{"formula": "silver plutonium bromide AgPuBr₆", "sg": "No. 148", "xc": "ML-r2SCAN+rVV10", "distance to the next conduction band of its spin [eV]": 0.04}